Properties predicted by machine learning for materials that may not exist.

Crystal	Symmetry	Method	Result
K2ScTlCdCuCl10	P-1, #2	ML-r²SCAN+rVV10	m_e* 19 m_0
Hf2TiS6	C2/m, #12	ML-r2SCAN meta-GGA	static dielectric constant ε_0 78